ML-r2SCAN with hybrid band edges gives a film of a-Sm₀.₆Sn₀.₄O₁.₂₄N₀.₃₁ on gallium nitride (remark: a learned potential made the glass; this method failed a lab check; 4f levels left out) an Ec(Sm₀.₆Sn₀.₄O₁.₂₄N₀.₃₁) - Ec(GaN) of 0.0 eV.

ML-r2SCAN with hybrid band edges predicts that a film of a-Dy₀.₆Al₀.₄O₁.₅ on 4H-SiC (remark: a learned potential made the glass; this method failed a lab check; 4f levels left out) has an Ec(Dy₀.₆Al₀.₄O₁.₅) - Ec(4H-SiC) of 0.5 eV.

ML-r2SCAN with hybrid band edges gives a film of a-P₂O₅ on germanium (remark: a learned potential made the glass; this method failed a lab check) an Ec(P₂O₅) - Ec(Ge) of 4.5 eV.

ML-r2SCAN with hybrid band edges predicts that amorphous Al0.8Ge0.2O1.6 on monolayer MoS2 (remark: a learned potential made the glass; this method failed a lab check) has an Ec(Al₀.₈Ge₀.₂O₁.₆) - Ec(MoS₂) of 1.7 eV.

ML-r2SCAN with hybrid band edges gives a film of a-Sm₀.₉Sc₀.₁O₁.₅ on gallium antimonide (remark: a learned potential made the glass; this method failed a lab check; 4f levels left out) an Ec(Sm₀.₉Sc₀.₁O₁.₅) - Ec(GaSb) of 1.9 eV.

ML-r2SCAN with hybrid band edges predicts that amorphous Al0.5Si0.5O1.27N0.32 on monolayer WS2 (remark: a learned potential made the glass; this method failed a lab check) has an Ec(Al₀.₅Si₀.₅O₁.₂₇N₀.₃₂) - Ec(WS₂) of 2.0 eV.

ML-r2SCAN with hybrid band edges predicts that amorphous Zr0.6Y0.4O1.8 on Si (remark: a learned potential made the glass; this method failed a lab check) has an Ec(Zr₀.₆Y₀.₄O₁.₈) - Ec(Si) of 1.4 eV.

ML-r2SCAN with hybrid band edges gives amorphous SiMgO3 on monolayer WSe2 (remark: a learned potential made the glass; this method failed a lab check) an Ec(SiMgO₃) - Ec(WSe₂) of 2.2 eV.

ML-r2SCAN with hybrid band edges gives a film of a-Mg₀.₉Tm₀.₁O₁.₀₅ on Si₃Ge (remark: a learned potential made the glass; this method failed a lab check; 4f levels left out) an Ec(Mg₀.₉Tm₀.₁O₁.₀₅) - Ec(Si₃Ge) of 1.7 eV.

ML-r2SCAN with hybrid band edges predicts that a film of a-Ti₀.₆Mg₀.₄O₁.₆ on SiGe₃ (remark: a learned potential made the glass; this method failed a lab check) has an Ec(Ti₀.₆Mg₀.₄O₁.₆) - Ec(SiGe₃) of 1.3 eV.

ML-r2SCAN with hybrid band edges gives amorphous Ge0.7Sn0.3O2 on 4H-SiC (remark: a learned potential made the glass; this method failed a lab check) an Ec(Ge₀.₇Sn₀.₃O₂) - Ec(4H-SiC) of -0.9 eV.

ML-r2SCAN with hybrid band edges gives amorphous Sc1O0.33N0.78 on InP (remark: a learned potential made the glass; this method failed a lab check) an Ec(Sc₁O₀.₃₃N₀.₇₈) - Ec(InP) of 1.2 eV.

ML-r2SCAN with hybrid band edges predicts that a film of a-Ta₂O₅ on germanium (remark: a learned potential made the glass; this method failed a lab check) has an Ec(Ta₂O₅) - Ec(Ge) of 1.6 eV.

ML-r2SCAN with hybrid band edges predicts that a film of a-Mg₂Pr₂O₅ on silicon (remark: a learned potential made the glass; this method failed a lab check; 4f levels left out) has an Ec(Mg₂Pr₂O₅) - Ec(Si) of 1.7 eV.

ML-r2SCAN with hybrid band edges gives a film of a-Sc₀.₇Zn₀.₃O₁.₃₅ on gallium nitride (remark: a learned potential made the glass; this method failed a lab check) an Ec(Sc₀.₇Zn₀.₃O₁.₃₅) - Ec(GaN) of 1.2 eV.

ML-r2SCAN with hybrid band edges gives amorphous Ti0.6Ta0.4O1.89N0.21 on monolayer WS2 (remark: a learned potential made the glass; this method failed a lab check) an Ec(Ti₀.₆Ta₀.₄O₁.₈₉N₀.₂₁) - Ec(WS₂) of 0.2 eV.

ML-r2SCAN with hybrid band edges predicts that a film of a-ScBO₃ on gallium nitride (remark: a learned potential made the glass; this method failed a lab check) has an Ec(ScBO₃) - Ec(GaN) of 2.9 eV.

ML-r2SCAN with hybrid band edges gives a film of a-Ti₀.₉Mg₀.₁O₁.₉ on gallium nitride (remark: a learned potential made the glass; this method failed a lab check) an Ec(Ti₀.₉Mg₀.₁O₁.₉) - Ec(GaN) of 0.7 eV.

ML-r2SCAN with hybrid band edges predicts that a film of a-Sc₀.₈Al₀.₂O₁.₅ on InGaAs₂ (remark: a learned potential made the glass; this method failed a lab check) has an Ec(Sc₀.₈Al₀.₂O₁.₅) - Ec(InGaAs₂) of 2.9 eV.

ML-r2SCAN with hybrid band edges predicts that a film of a-Sm₂O₃ on germanium (remark: a learned potential made the glass; this method failed a lab check; 4f levels left out) has an Ec(Sm₂O₃) - Ec(Ge) of 2.3 eV.

ML-r2SCAN with hybrid band edges gives a film of a-Nb₀.₈Dy₀.₂O₂.₃ on gallium nitride (remark: a learned potential made the glass; this method failed a lab check; 4f levels left out) an Ec(Nb₀.₈Dy₀.₂O₂.₃) - Ec(GaN) of 0.9 eV.

ML-r2SCAN with hybrid band edges gives amorphous Si2Tm2O7 on monolayer WSe2 (remark: a learned potential made the glass; this method failed a lab check; 4f levels left out) an Ec(Si₂Tm₂O₇) - Ec(WSe₂) of 2.0 eV.

ML-r2SCAN with hybrid band edges predicts that a film of a-Hf₀.₇Sn₀.₃O₂ on gallium nitride (remark: a learned potential made the glass; this method failed a lab check) has an Ec(Hf₀.₇Sn₀.₃O₂) - Ec(GaN) of 0.6 eV.

ML-r2SCAN with hybrid band edges gives a film of a-Tm₀.₆Ga₀.₄O₁.₅ on gallium nitride (remark: a learned potential made the glass; this method failed a lab check; 4f levels left out) an Ec(Tm₀.₆Ga₀.₄O₁.₅) - Ec(GaN) of 1.1 eV.